Estimates, from a fitted model

compound | ML-estimated atomic volume Ω [Å³]
Na2Fe2Si0.2Ge1.8O7 (P21/c): 13.1
NaCeCrO5 (P21/c): 14.0
I3OP: 35
SnH12C2Cl4N6: 12.1
LiMg2FeF7: 11.1
RbH3Si4SO2N2 (C2/m): 15.4
TaGe3: 16.7
YP3S9 (P21/m): 24